Output of a DFT surrogate for real and hypothetical materials (not calculations):

At the ML-HSE06 + SOC level, the junction between InSb and AlAs, pseudomorphic on In0.125Ga0.875P(001) (remark: this method failed a lab check) shows a barrier height for electrons going from InSb to AlAs of 0.49 eV. According to ML-HSE06 + SOC, the junction between In0.875Al0.125As0.9375P0.0625 and GaAs0.75P0.25, pseudomorphic on InP(110) (remark: this method failed a lab check) has a barrier height for electrons going from In0.875Al0.125As0.9375P0.0625 to GaAs0.75P0.25 of 0.01 eV.